Estimated by a model fitted to DFT

- zincblende cadmium(II) telluride, complex formed by a substitutional O impurity at the Te site and a substitutional Y impurity at the Cd site: ML-estimated HSE06 binding energy (positive if they attract) (O_Te(0) + Y_Cd(+1) → O_Te–Y_Cd(+1)) 0.37 eV
- rutile tin(IV) oxide (No. 136), complex formed by a substitutional Al impurity at the Sn site and a substitutional Si impurity at the Sn site: ML-estimated HSE06 binding energy (positive if they attract) (Al_Sn(-1) + Si_Sn(0) → Al_Sn–Si_Sn(-1)) 0.07 eV
- monoclinic hafnium(IV) oxide, complex formed by Hf on the O site and a substitutional In impurity at the Hf site: ML-predicted HSE06 binding energy (positive if they attract) (between neutral defects) 4.5 eV
- alpha-Al2O3 (R-3c), B on Al's site next to interstitial Mn: estimated HSE06 binding energy (positive if they attract) (B_Al(+1) + Mn_i(+3) → B_Al–Mn_i(+4)) 1.12 eV